Learned estimates of DFT results for materials that may not exist (not simulated directly).

| compound | space group | theory | electronic permittivity |
|---|---|---|---|
| Sn₂K₂Se₃ | P2₁3, no. 198 | ML-r2SCAN and r2SCAN+rVV10 | 6.05 |
| ZnSr₂O₂BrCl | I4mm, no. 107 | ML-r2SCAN meta-GGA | 3.60 |